At the ML-r2SCAN with HSE06 band edges level, the HfW2/SiGe(110) interface (remark: this method failed a lab check) shows an n-SBH of 0.53 eV.
At the ML-r2SCAN level, orthorhombic GaLiSi(001) (space group Cmmm) shows a work function of 3.80 eV.
At the ML-r2SCAN+rVV10 level, Pnma ZrGe(010) on I4/mcm Ba3SiO5(001) (remark: this method failed a lab check) shows a work per unit area to separate the interface into two free surfaces of 1.22 J m⁻².
According to ML-r2SCAN, orthorhombic Ga2Zn4La3 (space group Pbcn) has an E_form of -0.51 eV atom⁻¹.
According to ML-r2SCAN, triclinic Ag2LaRbCO5 (space group P-1) has an εs of 10.4.
According to ML-r2SCAN, Sr2FeCu4Ni15Rh5 (space group I4mm) has a plasma frequency ωp of 3.35 eV.
At the ML-r2SCAN level, the (10-17) surface of KPaO3 (space group R-3c) (from the bulk band edges) shows an ionization energy of 5.69 eV.
According to ML-HSE06, monoclinic Pd4NiFe3Al12 (space group C2/m) has an estimated E_gap of 0.00 eV.
At the ML-r2SCAN with HSE06 band edges level, substitutional tellurium on the arsenic site in monoclinic Ga2SrAs2 (space group P2/m) (remark: further charges may be stable) shows an ε(0/−1) − Ev of 0.87 eV.
According to ML-r2SCAN+rVV10, the orthorhombic Ba5Sb4(100)/cubic InP(110) interface (remark: this method failed a lab check) has a work per unit area to separate the interface into two free surfaces of 1.02 J m⁻².
According to ML-r2SCAN, cubic NdBr2 (space group Fm-3m) (remark: without LO-TO splitting) has an ω_max(Γ) of 147 cm⁻¹.
At the ML-r2SCAN+rVV10 with HSE06 band edges level, an antiperovskite Ti3AlN(100)/c-BN(100) Schottky contact, coincidence cell 2 (remark: this method failed a lab check) shows an n-SBH of 2.53 eV.
At the ML-r2SCAN with HSE06 band edges level, a fluorine vacancy in monoclinic AuNaF4 (space group C2/c) (remark: further charges may be stable) shows an ε(+1/0) − Ev of 1.89 eV.
At the ML-r2SCAN level, cubic RhNiHf2 (space group Fm-3m) shows a shear modulus of 35.1 GPa.
At the ML-r2SCAN+rVV10 with HSE06 band edges level, Cmc21 MoP2(010) on P63mc CdS(11-20), fit 2 (remark: this method failed a lab check) shows an n-SBH of 0.24 eV.
At the ML-r2SCAN level, monoclinic AuLi5O4(001) (space group C2/m) shows an ionization energy of 4.05 eV.